Estimates for ideal, clean interfaces

## cubic Co$_2$MnSi(110) grown on hexagonal ZnO(11-20)
surrogate r2SCAN+rVV10 results
remark: this method failed a lab check: work of separation
work of separation (WoS): 1.58 J m-2

## R-3c Ni3C(01-12) on Pm-3m AuZn(100)
surrogate r2SCAN+rVV10 results
work of separation (WoS): 3.73 J m-2

## Au(001) in contact with Ti-terminated Ti$_5$Si$_3$(0001)
surrogate r2SCAN+rVV10 results
remark: this method has passed no lab check, and failed one on pairs that react
interfacial cleavage energy: 3.66 J m-2

## Cmcm Pd3Te2(110) on F-43m ZnS(111)A
surrogate r2SCAN+rVV10 results
remark: this method failed a lab check: work of separation
work of separation (WoS): 1.14 J m-2

## cubic TaIr$_3$(100) grown on β-W(100)
surrogate r2SCAN+rVV10 results
work of separation (WoS): 6.06 J m-2

## orthorhombic K$_2$Se$_3$(110) grown on orthorhombic MgGeN$_2$(100)
surrogate r2SCAN+rVV10 results
work of separation (WoS): 0.66 J m-2

## Fm-3m CdO(100) on F-43m AgI(110)
surrogate r2SCAN+rVV10 results
work of separation (WoS): 0.5 J m-2

## cubic TaIr$_3$(100) grown on tetragonal Hf$_3$Te$_2$(001)
surrogate r2SCAN+rVV10 results
work of separation (WoS): 1.76 J m-2

## cubic YPd$_3$(111) grown on tetragonal AlInAs$_2$(100) [zincblende (110)]
surrogate r2SCAN+rVV10 results
remark: this method failed a lab check: work of separation
work of separation (WoS): 1.91 J m-2

## CsCl-type YbIn(110) grown on η′-Cu$_6$Sn$_5$(001)
surrogate r2SCAN+rVV10 results
work of separation (WoS): 2.19 J m-2

## F-43m GaP(111)B on F-43m ZnS(111)B
surrogate r2SCAN+rVV10 results
work of separation (WoS): 1.26 J m-2

## orthorhombic SrBi$_2$Ta$_2$O$_9$(100) grown on hexagonal PbI$_2$(0001)
surrogate r2SCAN+rVV10 results
work of separation (WoS): 0.26 J m-2

## palmierite-type Ba$_3$V$_2$O$_8$(01-12) grown on rock-salt KF(100)
surrogate r2SCAN+rVV10 results
work of separation (WoS): 0.4 J m-2

## hexagonal Ta$_2$GaC(0001) grown on orthorhombic Co$_2$Si(101)
surrogate r2SCAN+rVV10 results
work of separation (WoS): 5.74 J m-2

## monoclinic ZrSe$_3$(001) grown on cubic AgCl(110)
surrogate r2SCAN+rVV10 results
work of separation (WoS): 0.58 J m-2

## rhombohedral Fe$_2$O$_3$(10-11) grown on rhombohedral GaF$_3$(01-12)
surrogate r2SCAN+rVV10 results
work of separation (WoS): 0.86 J m-2